Estimated by a model fitted to DFT

| formula | symmetry | system | method | result |
|---|---|---|---|---|
| rutile SnO2 | - | Cu replacing a Sn atom paired with Sb replacing a Sn atom | estimated HSE06 | binding energy (positive if they attract) (Cu_Sn(-1) + Sb_Sn(+1) → Cu_Sn–Sb_Sn(0)) 0.64 eV |
| SiC | F-43m | In migration by the vacancy mechanism, 3C, on Si's site, paired with a vacancy of Si, charge -2 | ML-predicted r2SCAN | energy barrier for diffusion (excluding formation) 4.13 eV |